Estimated by a model fitted to DFT

Fm$\bar{3}$m Co$_2$MnAl(100)/Fm$\bar{3}$m NiSi$_2$(111) junction / ML-estimated r2SCAN+rVV10 / work of separation W$_{sep}$: 3.61 J m-2
P63/mmc V2GaC(0001) on Fm-3m SrF2(110) / ML-estimated r2SCAN+rVV10 (remark: this method failed a lab check: work of separation) / work of separation W$_{sep}$: 0.53 J m-2
P4/nmm SnO(001)/I$\bar{4}$2d CaGeN$_2$(001) junction / ML-estimated r2SCAN+rVV10 / work of separation W$_{sep}$: 0.8 J m-2
P6$_3$/mmc Os(10$\bar{1}$1)/Pbam Ru$_5$Si$_3$(010) junction / ML-estimated r2SCAN+rVV10 / work of separation W$_{sep}$: 5.25 J m-2